# Estimates from a network trained on simulations for possibly hypothetical materials (not first-principles results)

compound	space group	system	method	remark	result
AuIn₂ deposited on 6H-SiC(0001)	-	-	ML-r²SCAN with HSE06 band edges	this method failed a lab check	electron barrier height 1.12 eV
triclinic Na₂ZnNb₄O₁₂	P1	-	ML-DD-r²SCANH with spin-orbit coupling	-	predicted band gap Eg 4.72 eV
Ir(001) bonded to rock salt-type BaO(110)	-	-	ML-r²SCAN+rVV10 with HSE06 band edges	-	electron barrier height 1.04 eV
triclinic As₁₆Ba₂₁Ge₃	P1̄	-	ML-r²SCAN+rVV10	-	ΔEf -1.30 eV/atom
monoclinic LaY₇Se₁₂	C2/c	gallium substituting for lanthanum (Ga_La)	ML-hybrid DFT (HSE06)	further charges may be stable	E(+/0) - E_VBM 0.19 eV
tetragonal LaMgAl₃	I4̄m2	-	ML-DFT (r2SCAN)	-	predicted band gap Eg 0.00 eV
orthorhombic Ba₂Sc₂O₅	Ima2	-	ML-r²SCANh	-	static relative permittivity 17.2
non-crystalline germanium-arsenic-sulfur (21 at.% Ge, 43 at.% As and 36 at.% S)	-	-	ML-r²SCAN with HSE06's shift	a learned potential made the glass; this method failed a lab check	predicted Tauc bandgap Eg 1.30 eV
triclinic Ag₃P(SO₄)₃	P1̄	(110) face	ML-DFT (r2SCAN)	-	ionization potential (IP) 7.12 eV
monoclinic Ir₄Ge₅	P2₁/m	-	ML-DFT (r2SCAN)	-	predicted band gap Eg 0.00 eV
non-crystalline calcium-antimony-tellurium-selenium (9 at.% Ca, 24 at.% Sb, 62 at.% Te and 5 at.% Se)	-	-	ML-r²SCAN+rVV10	a learned potential made the glass	formation energy -0.15 eV/atom
Sr0.5Ca0.5SnO3/SrZrO3 on Sr0.5Pb0.5Hf0.5Ti0.5O3(001)	-	-	an ML model of a dielectric-dependent hybrid + SOC	this method failed a lab check	electron barrier from the first layer into the second layer 1.55 eV
orthorhombic As₂WO₈	Pmn2₁	-	ML-DFT (r2SCAN)	-	bulk modulus 51.7 GPa
CsBrO3	Pmn21	at 300 K	ML-DFT (r2SCAN)	-	lattice thermal conductivity without isotope scattering 0.85 W m⁻¹ K⁻¹
SrCd3Ti4O12	R3	-	ML-r²SCANh	without LO-TO splitting	maximum zone-center phonon frequency (no LO-TO splitting) 793 cm^-1
tetragonal TlGaSe₂	I4/mcm	(001) face, from the bulk band edges	ML-hybrid DFT (HSE06)	-	ionization potential (IP) 4.84 eV